Estimates, from a fitted model

Columns: ML-estimated band gap [electron volts]; ML-estimated Debye temperature [K]; ML-estimated highest phonon frequency [cm⁻¹]
Ba0.3Sr2.7Te2O9 = 3.90, 378, 784
AgPS$_2$O$_7$ = 4.21, 263, 1283
BaZrS$_{1.5}$Se$_{1.5}$ = 1.44, 248, 364
Fd-3m RbZr0.71W1.29O6 = 3.67, 310, 1010
SiO$_{1.96}$S$_{0.04}$ = 8.14, 566, 1188
K$_{1.26}$Na$_{0.74}$MgC$_2$O$_6$ = 6.47, 466, 1431
Nb$_{0.9}$Ta$_{0.1}$S$_4$ = 1.35, 219, 551
Sr$_2$NdNbO$_6$ = 3.88, 418, 755